Within ML-DFT-HSE06, monoclinic nickel calcium selenide (NiCa2Se4) in C2/m, monoclinic is found to have a predicted E_gap of 0.45 eV.

Within ML-r2SCAN+rVV10, the Ca(OH)2 bilayer (remark: this method failed a lab check) is found to have a work of separation of 0.461 J m-2.

Within ML-r2SCAN+rVV10, the (11-22) surface of AcPtPb in P-6m2 is found to have a γ_surf of 0.95 J m-2.

Within ML-DFT-HSE06, non-crystalline Si26.8Sr8.5Y5.3O38N21.4 (remark: a learned potential made the glass) is found to have a predicted bandgap energy with band tails included of 4.33 eV.

Si(110) covered by RhSn2, with Sr segregated at the interface was studied in ML-DFT-r2SCAN, where its interfacial energy equals 0.39 J m-2.

Within ML-r2SCAN+rVV10, YMg(100) on top of Bi12GeO20(110) (remark: this method failed a lab check) is found to have a work of separation of 4.58 J m-2.

The (0001) surface plane of rhombohedral NiRbAsO4 in R-3, rhombohedral was studied in ML-DFT-r2SCAN, where its ionization energy equals 3.94 eV.

Fe6CuRe6Ni2Pt in Cmmm was studied in an ML model of the bands' velocities (r2SCAN, with PBEsol's spin-orbit correction), where its Drude plasma frequency calculated with r2SCAN equals 2.91 eV.

Within ML-DFT-r2SCAN, a neutral boron vacancy (V_B) in hexagonal manganese boride (MnB2) in P63/mmc, hexagonal (B-rich chemical potentials) is found to have an energy of formation of 1.67 eV.

cubic CdSe(111)A on top of TiO2(100) [P42/mnm] was studied in ML-r2SCAN+rVV10 (remark: this method failed a lab check), where its work of separation equals 0.41 J m-2.

Within ML-r2SCAN+rVV10, orthorhombic BaAgIn4 intermetallic in Cmcm, orthorhombic is found to have a formation energy per atom of -0.37 eV/atom.

Within ML-DFT-r2SCAN, LaIrGaGe2 in I4mm is found to have a compression modulus of 110 GPa.